Machine-learning estimates for possibly hypothetical materials:

* Na6Hf2Mg12V6O27 [R3m]: ML-r²SCAN+U+rVV10 formation energy from the elements -2.77 eV per atom
* body-centered tetragonal In(101) on top of tetragonal CuAlS₂(001): ML-r²SCAN+rVV10 with HSE06 band edges (remark: this method failed a lab check) Schottky barrier Φ_n 1.79 eV
* Cr₂MgSiS₄ [No. 31], chromium vacancy diffusion, ion charge: 1, path: the easiest: ML-HSE06 on a learned potential's paths migration energy ΔE_m 1.13 eV
* Sr₂HgZn₂Se₅ [No. 42]: ML-DD-r²SCANH with spin-orbit coupling predicted band gap 2.15 eV
* fcc Al(100) on top of tetragonal Bi₂O₂Se(103): ML-r²SCAN+rVV10 with HSE06 band edges (remark: this method failed a lab check) Schottky barrier Φ_n -0.58 eV
* MgRhAu₆ [No. 6]: ML-r2SCAN ħω_p 4.78 eV
* LaMgInO₄ [No. 36], (1 1 0) surface: ML-r2SCAN E_vac − E_VBM 5.54 eV
* interface of AlGaP (Al fraction 0.0625) with AlGaP (Al fraction 0.375), strained to GaP₀.₈₇₅Sb₀.₁₂₅ (001): ML-HSE06+SOC (remark: this method failed a lab check) VBO (Al₀.₀₆₂₅Ga₀.₉₃₇₅P relative to Al₀.₃₇₅Ga₀.₆₂₅P) 0.20 eV